# Approximate values from a learned model

At the ML-DFT-r2SCAN level, Li39Al20Fe4Au [P31m, #157] shows a cohesive energy with spin-orbit coupling of 2.59 eV/atom.
According to ML-DFT-r2SCAN, BaRh2Zn2 [P21/m, #11] has a cohesive energy with spin-orbit coupling of 3.46 eV/atom.